Machine-learning estimates for real and hypothetical materials (not first-principles results):

[ML-r²SCAN] Ge6 Rh7 Ti4 (Im-3m, #229): reflectance at a wavelength of 650 nm = 56.9 %
[ML-r²SCAN] Ga1 In1 La2 Zn1 (P2_1/m, #11): reflectance at a wavelength of 650 nm = 53.6 %
[ML-r²SCAN] Ta4 Ti5 Zr1 (P4/mmm, #123): reflectance at a wavelength of 650 nm = 58.9 %
[ML-r²SCAN] Cu1 S4 Ti2 (R-3m, #166): reflectance at a wavelength of 650 nm = 38.3 %
[ML-r²SCAN] Hf6MoAl (I4/mmm): reflectance at a wavelength of 650 nm = 55.9 %
[ML-r²SCAN] Ta3W12MoN24 (Cm): reflectance at a wavelength of 650 nm = 38.5 %
[ML-r²SCAN] Ba1 Rh3 Ta1 (I-4m2, #119): reflectance at a wavelength of 650 nm = 50.6 %
[ML-r²SCAN] BaIn2Al2 (P4/nmm): reflectance at a wavelength of 650 nm = 58.5 %
[ML-r²SCAN] Ga3 In9 Pb20 (P6_3/mcm, #193): reflectance at a wavelength of 650 nm = 79.5 %
[ML-r²SCAN] Ga1 Sn2 Zn4 (Cmmm, #65): reflectance at a wavelength of 650 nm = 82.6 %
[ML-r²SCAN] Fe2 Hf1 Ir1 O8 (P6mm, #183): reflectance at a wavelength of 650 nm = 34.2 %
[ML-r²SCAN] Ir2 Nb1 Ta1 Y1 (I-4m2, #119): reflectance at a wavelength of 650 nm = 47.0 %
[ML-r²SCAN] As2 B3 Ge1 Zr5 (R-3m, #166): reflectance at a wavelength of 650 nm = 47.1 %
[ML-r²SCAN] Mn6Be17Co8Ni2Ge2 (R3m): reflectance at a wavelength of 650 nm = 53.4 %
[ML-r²SCAN] Sc12FeCoSb4 (P-62m): reflectance at a wavelength of 650 nm = 46.7 %
[ML-r²SCAN] Ni1 Pd4 Si3 Sr2 (P-4m2, #115): reflectance at a wavelength of 650 nm = 63.4 %
[ML-r2SCAN+rVV10] Au1 Mg8 Pt3 (R-3m, #166): reflectance at a wavelength of 650 nm = 72.4 %
[ML-r2SCAN+rVV10] Ag2 Cu1 Hf1 S1 Se3 (Cm, #8): reflectance at a wavelength of 650 nm = 18.7 %
[ML-r²SCAN] Ir2 Pt3 Rh2 Si3 (R-3m, #166): reflectance at a wavelength of 650 nm = 57.0 %
[ML-r²SCAN] Cu1 Ti3 Zn2 (P4/mmm, #123): reflectance at a wavelength of 650 nm = 49.9 %
[ML-r²SCAN] Sr2TaAl5Ag6Au6 (Pmm2): reflectance at a wavelength of 650 nm = 64.9 %
[ML-r²SCAN] Co2 Hf2 Pd3 Rh5 Sc2 Ti2 (F-43m, #216): reflectance at a wavelength of 650 nm = 52.5 %
[ML-r²SCAN] Al4 Be2 Ru1 (Cmmm, #65): reflectance at a wavelength of 650 nm = 48.2 %
[ML-r2SCAN+rVV10] Sr2 Te1 (R-3m, #166): reflectance at a wavelength of 650 nm = 24.1 %